| compound | symmetry | system | theory | remark | result |
|---|---|---|---|---|---|
| SiSe2 | Ibam | P on Si's site | ML-r²SCAN+rVV10 with HSE06 band edges | further charges may be stable | transition level above valence band (+1/0) 1.3 eV |
| Y7Sc2Co3Si3(110) surface | I-4 | - | an ML model of the study of adsorption in HSE06+D4 (starting from r²SCAN's structures) | - | adsorption energy of H by HSE06+D4 -1.3 eV |
| amorphous In67W21Ga12 oxide | - | - | ML-r²SCAN | a learned potential made the glass | static dielectric constant 16 |
| a-Si30.5Zn5.4O59.6N4.5 | - | - | ML-r²SCAN+rVV10 | a learned potential made the glass | density 2.6 g/cm³ |
| SrSi6N8 (010) [Imm2]/HZO (001) [P-1] [baddeleyite (001)] junction | - | - | ML-r²SCAN+rVV10 with HSE06 band edges | - | valence offset (film less substrate) 1.9 eV |
| a-Nb-Al-O (cation ratio Nb:Al = 57:43) | - | - | ML-r²SCAN | a learned potential made the glass | static dielectric constant 15 |
| Pd3Ga | Pm-3m | - | ML-r²SCAN | - | mean linear thermal expansion at 300 K 14 ppm/K |
| InxGa1−xN (x = 0.375)/gallium nitride, coherently strained to (10−10)-oriented GaN | - | - | ML-HSE06 with spin–orbit coupling | this method failed a lab check | hole barrier from the first layer into the second 0.4 eV |
| La3As2Se | Immm | Se and As on each other's sites, charge: 0 | ML-r²SCAN | - | energy to exchange two nearby atoms 0.3 eV |
| lithium bichromate(010) surface | Fdd2 | - | ML-r²SCAN+rVV10 | - | ionization energy 8.2 eV |
| Sr3Y6NiPd4O21 | C2 | - | ML-r²SCAN+U | - | formation energy -2.6 eV per atom |
| Dy10Hf2Sc3Au10 | Im-3m | - | ML-r²SCAN | - | phonon-limited resistivity at 300 K 105 μΩ cm |